Answer: the room-temperature ML-estimated formation energy of K2Ho2CoF11 is -3.4 eV/atom.

Thanks — so NdRbCs2I6 has an ML-estimated formation enthalpy of -1.66 eV/atom, right?

The ML-estimated enthalpy of formation shown by ReBr5 (rhenium pentabromide) is -0.40 eV/atom.

La3Si6P11 — ML-estimated formation enthalpy: -0.69 eV/at.

By comparison, the ML-estimated formation enthalpy of EuBr3 (europium(III) bromide) is -2.1 eV per atom.

<!-- Bi3Eu ML-estimated enthalpy of formation: -0.55 eV/atom -->

Lab notebook, p. 12: Pd3Lu5, ML-estimated enthalpy of formation from the elements = -0.9 eV/atom

Under ambient conditions, Ba2Pr2I2Br2O3 has an ML-estimated formation enthalpy of -2.97 eV/at..

-- ML-estimated energy of formation of KB2IF8 is -2.51 eV/atom

- Ca6GaO2: ML-estimated heat of formation ~ -1.47 eV/atom

The accepted ML-estimated enthalpy of formation from the elements of PbK2F4 is -2.69 eV/at..

By comparison, the ML-estimated enthalpy of formation of Sn0.96In0.04S [Pnma] is -0.53 eV/atom.